Neural-network predictions (not calculations)

Cu3Si4AuO8 in R-3 by ML-r²SCAN → ionic part of the relative permittivity 3.32
MgZnO2 in Pna21 by ML-r²SCAN → ionic part of the relative permittivity 3.57
AlVO(BO$_3$) in Pnma by ML-r²SCAN+U and HSE06 → ionic part of the relative permittivity 4.20
BaTiTeS6 in P-31c by ML-r²SCAN → ionic part of the relative permittivity 15.0
AgZn$_3$GaS$_5$ in P1 by ML-r²SCAN → ionic part of the relative permittivity 2.99
Sr$_2$InRuO$_6$ in P2$_1$/c by ML-r²SCAN → ionic part of the relative permittivity 15.3
CsBa3As7 in R-3c by ML-r²SCAN and r²SCAN+rVV10 → ionic part of the relative permittivity 5.5
InGeTe in R-3m by ML-r²SCAN and r²SCAN+rVV10 → ionic part of the relative permittivity 1.85
ZnBr$_2$ in P4$_2$/nmc by ML-r²SCAN and r²SCAN+rVV10 → ionic part of the relative permittivity 2.31
LaBiO$_3$ in C2/c by ML-r²SCAN → ionic part of the relative permittivity 14.3
RbSnBr$_3$ in P6$_3$/mmc by ML-r²SCAN+U+rVV10 and HSE06 → ionic part of the relative permittivity 22.3
KTaO$_3$ in R-3 by ML-r²SCAN → ionic part of the relative permittivity 8.1
ZnZrO$_3$ in R-3 by ML-PBEsol+U → ionic part of the relative permittivity 17.2
SrCaAs$_2$O$_7$ in P-1 by ML-r²SCAN → ionic part of the relative permittivity 6.5
Ag$_3$FeSe$_4$ in P-43m by ML-r²SCAN → ionic part of the relative permittivity 1.32
ordered BaSe$_{0.8}$S$_{0.2}$ in I4/mmm by ML-r²SCAN and r²SCAN+rVV10 → ionic part of the relative permittivity 8.1
TlAlTe$_2$ in R-3m by ML-r²SCAN and r²SCAN+rVV10 → ionic part of the relative permittivity 20.7
NaCoBr$_3$ in P6$_3$/mmc by ML-r²SCAN+U+rVV10 and HSE06 → ionic part of the relative permittivity 4.32
Sr3TiMo2O9 in C2 by ML-r²SCAN+U and PBEsol+U → ionic part of the relative permittivity 29.8
SrGa$_2$P$_3$ in P-1 by ML-r²SCAN and r²SCAN+rVV10 → ionic part of the relative permittivity 6.4
Ba$_2$BiAlSe$_5$ in Cmc2$_1$ by ML-r²SCAN and r²SCAN+rVV10 → ionic part of the relative permittivity 12.8
Fr$_2$Fe$_4$Ni$_2$Cl$_3$F$_{13}$ in P3m1 by ML-r²SCAN+U and HSE06 → ionic part of the relative permittivity 4.53
GaCl$_3$ in C2/m by ML-r²SCAN and r²SCAN+rVV10 → ionic part of the relative permittivity 2.00
Sr$_2$HfSnO$_6$ in C2/m by ML-r²SCAN → ionic part of the relative permittivity 17.7